Learned estimates of DFT results:

compound	symmetry	theory	Poisson's ratio (μ)
Be₄ZnGa₂Te₈	#15	ML-r2SCAN+rVV10	0.24